Approximate values: calculated results with some random noise added.

In the approximate HSE description of vacancy-assisted diffusion of substitutional indium on gallium sites in gallium monophosphide (-3 charge state) (remark: The r2SCAN search in 216 sites also met a path whose top is at only about 2.1 eV), the migration barrier (in all three dimensions) is 2.39 eV.
When Sb for Si in plane 2 (site 1, with 4 Si as neighbours) at a contact of amorphous Mo0.33Si0.67 on Si, sample 4 is treated with approximate r2SCAN (VASP, relaxed, force limit: 0.01, spin orbit: False), the shift of the electron barrier is about -0.3 eV.
Result for silicon-site boron neighboring the hydrogen interstitial in 3C-carborundum, approximate HSE level, binding energy (positive if they attract) (between neutral defects): 4.35 eV.
The approximate r2SCAN+rVV10 with HSE06 band edges value of the electron barrier from the lower sheet into the upper for monolayer zirconium disulfide stacked on monolayer tin selenide (remark: unreliable, as it has next to no gap) is -1.10 eV.
The value we adopt for the approximate dielectric-dependent hybrid + spin-orbit coupling hole barrier from the first layer into the second of the strontium titanate/potassium tantalate interface grown on Sr0.5Pb0.5TiO3(001) is about 0.65 eV.
System: the AlAsP (P fraction 0.1875)/GaAsP (P fraction 0.4375) interface grown on GaAs(001); functional: approximate HSE06 + spin-orbit coupling; electron barrier from the first layer into the second: 0.61 eV.
For reference, the approximate HSE06 + spin-orbit coupling electron barrier from the first layer into the second for the Zn0.1875Mg0.8125S0.75Te0.25/HgMgS (Hg fraction 0.0625) interface grown on GaAs(001) is -0.22 eV.
With exchange and correlation described by approximate HSE, the segregation energy (from the interior of GaN) for interfacial N-site S in the In0.25Ga0.75N/GaN(0001) heterostructure (2D concentration of 2.85×10¹⁴ atoms per cm²) is -0.49 eV.
